Throughout this document, values are a machine-learned model's estimates of what the named functional would produce, not calculations or measurements. Some random noise has been added.

Applied to interstitial gold complexed with interstitial gold in anatase (TiO₂), estimated HSE06 gives the Eb (neutral pair from neutral constituents, positive means attraction) as about 0.11 eV.
Estimated HSE06 predicts the association energy (neutral defects, positive if bound) for interstitial Ta neighboring interstitial F (Ta_i–F_i) in wurtzite GaN to be 4.0 eV.
System: the Pd_Hf-Ba_Hf complex in ferroelectric orthorhombic HfO2; functional: estimated HSE06; pairing energy for neutral defects (positive means attraction): 1.0 eV.
Checked the estimated HSE06 binding energy E_b for neutral defects (isolated defects minus complex) for interstitial Hf next to interstitial Ru in zinc-blende GaP (F-43m) and got about 1.6 eV.
In the case of the Mo_{i}-F_{O} associate in α-stannous oxide, the pairing energy (neutral pair from neutral constituents, positive means attraction) from estimated HSE06 is 0.07 eV.
If you need the binding energy (positive if they attract) (between neutral defects) for a Cl–Pt defect pair (ClS–PtZn) in zinc-blende ZnS (F-43m), estimated HSE06 gives 1.37 eV.
For the Co_i–Pt_Si complex in zirconium silicate (I41/amd, tetragonal), the binding energy of the complex (neutral defects, positive = bound) at the estimated HSE06 level of theory is about 5.4 eV.
Checked the estimated HSE06 association energy (neutral pair from neutral constituents, positive if bound) for a Ba–Ge defect pair (Ba_Ga–Ge_Ga) in GaSb and got 1.08 eV.
The binding energy of the complex for neutral pair from neutral constituents (> 0 is attractive) that estimated HSE06 assigns to a silicon–selenium defect pair (Si_Ga–Se_N) in alpha-gallium mononitride is 0.6 eV.
Within the estimated HSE06 approximation, the binding energy of the complex (neutral pair from neutral constituents, positive = bound) for the Pd_{i}–Cl_{i} pair in rutile TiO2 (P4_2/mnm, tetragonal) takes the value 2.1 eV.
Within estimated HSE06, the binding energy (positive if they attract) (between neutral defects) for a defect pair of an interstitial Au atom and an interstitial Ru atom (Au_i–Ru_i) in ZrSiO4 (I41/amd) comes to about 2.5 eV.
For the S(O)–V(O) complex in θ-Al₂O₃ (C2/m), the binding energy (positive if they attract) (between neutral defects) at the estimated HSE06 level of theory is -0.3 eV.
Based on estimated HSE06, the binding energy Eb (neutral defects, > 0 is attractive) for S on O's site next to interstitial Na in cubic Y2O3 (Ia-3) is estimated at about 0.11 eV.
In estimated HSE06, the binding energy E<sub>b</sub> for neutral defects (positive = bound) associated with a substitutional selenium impurity at the oxygen site next to the copper interstitial in beta-gallia (C2/m, no. 12) is -1.0 eV.
Modelling the Mo vacancy as a nearest neighbour of a single Sb atom replacing Te in MoTe2 monolayer with estimated HSE06, one finds that the pairing energy (isolated neutral defects minus neutral pair, positive if bound) is about 0.98 eV.
